Properties predicted by machine learning for possibly hypothetical materials (not simulated directly):

* film of Sr(111) on MoSi-terminated Mo₅Si₃(110): ML-r2SCAN+rVV10 (remark: this method failed a lab check) work of separation 2.1 J m⁻²
* film of NiAl(110) on NiGe(011): ML-r2SCAN+rVV10 (remark: this method failed a lab check) work of separation 2.4 J m⁻²
* film of TiN(001) on C54-structured TiSi₂(111): ML-r2SCAN+rVV10 (remark: this method failed a lab check) work of separation 1.4 J m⁻²
* Y(0001) on TaN-ended Ta2N(11−21) (ε-Fe2N structure): ML-r2SCAN+rVV10 (remark: this method failed a lab check) work of separation 3.1 J m⁻²
* film of Al(111) on CaO(001): ML-r2SCAN+rVV10 (remark: this method failed a lab check) work of separation 0.8 J m⁻²
* film of Pd(001) on W-terminated W₂B(001): ML-r2SCAN+rVV10 (remark: this method failed a lab check) work of separation 5.6 J m⁻²
* film of Ce(001) on SrO(110): ML-r2SCAN+rVV10 (remark: this method failed a lab check) work of separation 1.7 J m⁻²
* film of CuAu(101) on Al-terminated AlB₂(101̄4): ML-r2SCAN+rVV10 (remark: this method failed a lab check) work of separation 2.5 J m⁻²
* Co(0001) on B-ended ZrB2(0001) (aluminium diboride structure): ML-r2SCAN+rVV10 (remark: this method failed a lab check) work of separation 5.1 J m⁻²
* film of CuAu(101) on Ta-terminated tungsten carbide-structured TaN(101̄1): ML-r2SCAN+rVV10 (remark: this method failed a lab check) work of separation 3.6 J m⁻²
* film of TiAl(101) on MoB(110): ML-r2SCAN+rVV10 (remark: this method failed a lab check) work of separation 4.0 J m⁻²
* film of NiAl(110) on Ti-terminated PbTiO₃(100): ML-r2SCAN+rVV10 (remark: this method failed a lab check) work of separation 1.3 J m⁻²
* film of Au(001) on Ta₃N₅(011): ML-r2SCAN+rVV10 (remark: this method failed a lab check) work of separation 1.1 J m⁻²
* Pb(001) on CaWO4(112) (scheelite structure): ML-r2SCAN+rVV10 (remark: this method failed a lab check) work of separation 0.3 J m⁻²
* film of Ga(010) on Mo-terminated Mo₂B(001): ML-r2SCAN+rVV10 (remark: this method failed a lab check) work of separation 3.6 J m⁻²
* film of K(110) on rock salt-structured TaN(110): ML-r2SCAN+rVV10 (remark: this method failed a lab check) work of separation 1.3 J m⁻²
* film of Ta(110) on PtSi(210): ML-r2SCAN+rVV10 (remark: this method failed a lab check) work of separation 3.9 J m⁻²
* film of Ag(111) on VSi₂(112̄1): ML-r2SCAN+rVV10 (remark: this method failed a lab check) work of separation 2.1 J m⁻²
* Zn(0001) on TiSi-ended Ti5Si3(10−11) (Mn5Si3 structure): ML-r2SCAN+rVV10 (remark: this method failed a lab check) work of separation 2.4 J m⁻²
* film of Pt₃Sn(111) on Mo-terminated Mo₂B(001): ML-r2SCAN+rVV10 (remark: this method failed a lab check) work of separation 4.6 J m⁻²
* film of Ag(111) on Ca-terminated CaTiO₃(010): ML-r2SCAN+rVV10 (remark: this method failed a lab check) work of separation 0.7 J m⁻²
* film of Na(110) on MoSi-terminated Mo₅Si₃(110): ML-r2SCAN+rVV10 (remark: this method failed a lab check) work of separation 1.4 J m⁻²
* film of Ce(001) on polar orthorhombic hafnia-structured HfO₂(110): ML-r2SCAN+rVV10 (remark: this method failed a lab check) work of separation 2.0 J m⁻²
* Ir(111) on VSi2(11−21) (C40 structure): ML-r2SCAN+rVV10 (remark: this method failed a lab check) work of separation 4.8 J m⁻²